{"formula": "Zr3Bi2(SeO3)6", "sg": "R-3c, no. 167", "xc": "ML-DFT (r2SCAN)", "highest longitudinal-optic mode frequency at the Brillouin zone centre [cm⁻¹]": 860}
{"formula": "La2Mg36O39", "sg": "P-4m2, no. 115", "xc": "ML-r²SCAN+U", "highest longitudinal-optic mode frequency at the Brillouin zone centre [cm⁻¹]": 695}
{"formula": "Mg2TeSe", "sg": "P-4m2, no. 115", "xc": "ML-r²SCAN+rVV10", "highest longitudinal-optic mode frequency at the Brillouin zone centre [cm⁻¹]": 323}
{"formula": "Ba3CaZn4S10", "sg": "P4/mmm, no. 123", "xc": "ML-r²SCAN+rVV10", "highest longitudinal-optic mode frequency at the Brillouin zone centre [cm⁻¹]": 425}
{"formula": "SrAlO(BO3)", "sg": "Ccc2", "xc": "ML-DFT (r2SCAN)", "highest longitudinal-optic mode frequency at the Brillouin zone centre [cm⁻¹]": 1402}
{"formula": "CuInCl6", "sg": "R-3, no. 148", "xc": "ML-r²SCAN+U", "highest longitudinal-optic mode frequency at the Brillouin zone centre [cm⁻¹]": 323}
{"formula": "LaBSeO6", "sg": "P312, no. 149", "xc": "ML-r²SCAN+U", "highest longitudinal-optic mode frequency at the Brillouin zone centre [cm⁻¹]": 1045}
{"formula": "K2CeP2", "sg": "P-3m1, no. 164", "xc": "ML-DFT (r2SCAN)", "highest longitudinal-optic mode frequency at the Brillouin zone centre [cm⁻¹]": 278}
{"formula": "Sr2Ca3MnF12", "sg": "P21, no. 4", "xc": "ML-r²SCAN+U", "highest longitudinal-optic mode frequency at the Brillouin zone centre [cm⁻¹]": 477}
{"formula": "CaAlGeH", "sg": "P3m1", "xc": "ML-DFT (r2SCAN)", "highest longitudinal-optic mode frequency at the Brillouin zone centre [cm⁻¹]": 1333}
{"formula": "Rb2LiYBr6", "sg": "Fm-3m, no. 225", "xc": "ML-r²SCAN+rVV10", "highest longitudinal-optic mode frequency at the Brillouin zone centre [cm⁻¹]": 289}
{"formula": "Sc2TiO5", "sg": "Cmc21, no. 36", "xc": "ML-DFT (r2SCAN)", "highest longitudinal-optic mode frequency at the Brillouin zone centre [cm⁻¹]": 854}
{"formula": "CaErCuO3Cl", "sg": "P4/nmm, no. 129", "xc": "ML-DFT (r2SCAN)", "highest longitudinal-optic mode frequency at the Brillouin zone centre [cm⁻¹]": 663}
{"formula": "Sr2BaAlO4F", "sg": "Fmmm", "xc": "ML-DFT (r2SCAN)", "highest longitudinal-optic mode frequency at the Brillouin zone centre [cm⁻¹]": 803}
{"formula": "SmScS3", "sg": "Pnma, no. 62", "xc": "ML-DFT (r2SCAN)", "highest longitudinal-optic mode frequency at the Brillouin zone centre [cm⁻¹]": 393}
{"formula": "Sr3Ca3GaBAs6", "sg": "I-4m2, no. 119", "xc": "ML-r²SCAN+rVV10", "highest longitudinal-optic mode frequency at the Brillouin zone centre [cm⁻¹]": 688}
{"formula": "GaCr3MoS8", "sg": "P2/c, no. 13", "xc": "ML-DFT (r2SCAN)", "highest longitudinal-optic mode frequency at the Brillouin zone centre [cm⁻¹]": 424}
{"formula": "Rb2Na2Nd2HfSe7", "sg": "P-1, no. 2", "xc": "ML-DFT (r2SCAN)", "highest longitudinal-optic mode frequency at the Brillouin zone centre [cm⁻¹]": 223}
{"formula": "Li3LaBe4Al2Zn2Se12", "sg": "P-1, no. 2", "xc": "ML-DFT (r2SCAN)", "highest longitudinal-optic mode frequency at the Brillouin zone centre [cm⁻¹]": 533}
{"formula": "Na2ZrSb2Se6", "sg": "Cmcm, no. 63", "xc": "ML-DFT (r2SCAN)", "highest longitudinal-optic mode frequency at the Brillouin zone centre [cm⁻¹]": 237}
{"formula": "copper cadmium germanium sulfide (Cu2CdGeS4)", "sg": "C2, no. 5", "xc": "ML-DFT (r2SCAN)", "highest longitudinal-optic mode frequency at the Brillouin zone centre [cm⁻¹]": 395}
{"formula": "Zn4BaSe5", "sg": "I4", "xc": "ML-r²SCAN+rVV10", "highest longitudinal-optic mode frequency at the Brillouin zone centre [cm⁻¹]": 260}
{"formula": "Sn2SeTe", "sg": "Pmn21", "xc": "ML-r²SCAN+rVV10", "highest longitudinal-optic mode frequency at the Brillouin zone centre [cm⁻¹]": 178}
{"formula": "YNa3Ga4O12", "sg": "Im-3", "xc": "ML-r²SCAN+U", "highest longitudinal-optic mode frequency at the Brillouin zone centre [cm⁻¹]": 759}
{"formula": "Cd2Sn2SbAsP2", "sg": "Cc, no. 9", "xc": "ML-r²SCAN+rVV10", "highest longitudinal-optic mode frequency at the Brillouin zone centre [cm⁻¹]": 335}
{"formula": "Sr4OBr6", "sg": "P63mc, no. 186", "xc": "ML-r²SCAN+rVV10", "highest longitudinal-optic mode frequency at the Brillouin zone centre [cm⁻¹]": 399}
{"formula": "Cs2RuF6", "sg": "P321, no. 150", "xc": "ML-DFT (r2SCAN)", "highest longitudinal-optic mode frequency at the Brillouin zone centre [cm⁻¹]": 624}
{"formula": "CaH2Se2O8", "sg": "P21/c, no. 14", "xc": "ML-DFT (r2SCAN)", "highest longitudinal-optic mode frequency at the Brillouin zone centre [cm⁻¹]": 3303}
{"formula": "BiScS3", "sg": "P21/m, no. 11", "xc": "ML-r²SCAN+rVV10", "highest longitudinal-optic mode frequency at the Brillouin zone centre [cm⁻¹]": 367}
{"formula": "Sr23PbNb4O32", "sg": "C2", "xc": "ML-DFT (r2SCAN)", "highest longitudinal-optic mode frequency at the Brillouin zone centre [cm⁻¹]": 654}
{"formula": "vanadium pentabromide (VBr5)", "sg": "P-1, no. 2", "xc": "ML-r²SCAN+rVV10", "highest longitudinal-optic mode frequency at the Brillouin zone centre [cm⁻¹]": 341}
{"formula": "Ba3GaPo4At", "sg": "I4/mcm, no. 140", "xc": "ML-r²SCAN+rVV10", "highest longitudinal-optic mode frequency at the Brillouin zone centre [cm⁻¹]": 204}